- Hf4Ti2Ag3As9O36 (space group P-1): ML-DFT (r2SCAN) (remark: without LO-TO splitting) highest phonon wavenumber at q = 0 (without LO–TO splitting) 988 cm-1
- orthorhombic AcP3O9 (space group Pnnm): ML-DFT (r2SCAN) (remark: without LO-TO splitting) highest phonon wavenumber at q = 0 (without LO–TO splitting) 1337 cm-1
- orthorhombic V5S8 (pentavanadium octasulfide) (space group Pmma): ML-r2SCAN+rVV10 (remark: without LO-TO splitting) highest phonon wavenumber at q = 0 (without LO–TO splitting) 425 cm-1
- trigonal CaCr2AgBi3Te9 (space group P3m1): ML-DFT (r2SCAN) (remark: without LO-TO splitting) highest phonon wavenumber at q = 0 (without LO–TO splitting) 220 cm-1